Crystal	Symmetry	System	Functional	Remark	Result
In₅Ga₂AgAu₂S₁₂	P2/c, No. 13	-	ML-r²SCAN+rVV10	-	hole eff. mass 1.12 mₑ
F in Al at 400 K	-	-	ML-r2SCAN	-	intergranular segregation free energy -0.79 eV
CsOs₂As₂	I4/mmm, No. 139	-	ML-r2SCAN	-	plasma frequency 3.17 eV
LaYO₃(100) covered by WN(10-10)	-	-	ML-r²SCAN+rVV10 with HSE06 band edges	this method failed a lab check	Schottky barrier to the conduction band 3.10 eV
Ag5TeO4	C2/m	-	ML-r2SCAN	-	E_form -0.42 eV/atom
Mn₃Ag (021)	Pnma, No. 62	-	ML-r2SCAN	-	electron work function 4.05 eV
film of NbRh on β-Ga₂O₃(-201)	-	-	ML-r2SCAN	-	interfacial energy γ -0.20 J m-2
bcc aluminum	-	Cu at infinite dilution	ML-r2SCAN	-	solution energy E_sol (elemental solute reference) -0.09 eV
LiBa₂AlGe₂ (010)	Ibam, No. 72	-	ML-r²SCAN+rVV10	-	electron work function 1.72 eV
SrCaSi₂F₁₂	P2, No. 3	-	ML-r2SCAN	-	electron effective mass 0.60 mₑ
SrAc₄O₇	Pbam, No. 55	La atom occupying a Sr lattice site, in the growth that favours it most	ML-r²SCAN with HSE06 band edges	further charges may be stable	midgap formation energy -1.57 eV
NaNiBiS₃	P2₁2₁2₁, No. 19	Co atom occupying a Bi lattice site	ML-r²SCAN with HSE06 band edges	further charges may be stable	acceptor ionization energy (-/0) 0.96 eV
Zn₂Bi₂O₇ (111)	Fd-3m, No. 227	-	ML-r2SCAN	-	γ_surf 0.83 J m-2
TiNbF₆ (100)	Fm-3m, No. 225	from the bulk band edges	ML-HSE06	-	ionisation energy 5.30 eV
Ti₄AlN₂ (130)	Cmcm, No. 63	-	ML-RPBE	-	H adsorption energy (RPBE) -1.01 eV
PaSc3Pd12	P4/mmm	-	ML-r2SCAN	-	compression modulus 165 GPa